Surrogate-model predictions

compound  space group  case  method  result
orthorhombic Si2N2O  -  I_N substitutional defect as a nearest neighbour of the F-on-O substitution  estimated HSE06  binding energy of the +3 complex -0.83 eV
monoclinic HfO2  P21/c  first-neighbour pair formed by substitutional Ta on the Hf site and the Li_Hf substitutional defect  estimated HSE06  binding energy (positive if they attract) (Li_Hf(0) + Ta_Hf(+1) → Li_Hf–Ta_Hf(+1)) 0.23 eV
rock-salt MgO  -  Zr on the Mg sublattice paired with Sb occupying one Mg site at nearest-neighbour distance  estimated HSE06  association energy for Sb_Mg(-1) + Zr_Mg(+1) → Sb_Mg–Zr_Mg(0) 1.28 eV
diamond  -  Na_C-Sc_C pair  ML-HSE06  neutral binding energy 7.2 eV